Machine-learning estimates, not calculations

monoclinic HfO2, +5 state of As interstitial by estimated r2SCAN -> long-range migration barrier 2.86 eV
4H-SiC (space group P63mc), Cl_C-O_C complex by ML-predicted HSE06 -> neutral complex dissociation energy 1.25 eV
α-Al2O3, Li_Al-O_i complex by ML-predicted HSE06 (remark: shallow levels aren't counted) -> transition level for 0/-1 relative to the VBM 1.73 eV